tetragonal AgZnGaSe3 [No. 122]; ML-r²SCAN+rVV10; modulus of rigidity 20 GPa
orthorhombic Er2Ir2O7 [No. 67]; ML-DFT-r2SCAN; modulus of rigidity 91 GPa